A fitted model's guesses for known or invented materials (not simulated directly)

amorphous In–N–O (72 at.% In, 18 at.% N and 10 at.% O, mass density 2.431 g cm⁻³) by ML-r2SCAN+rVV10 (remark: a learned potential made the glass) → formation energy per atom -0.20 eV atom⁻¹
Hf2O12TiZr3 in P2/m, point defect Ag_i by an ML model of the study of a defect (r2SCAN, against HSE06's band edges) (remark: further charges may be stable) → defect formation energy at mid-gap under the most favorable growth conditions 3.84 eV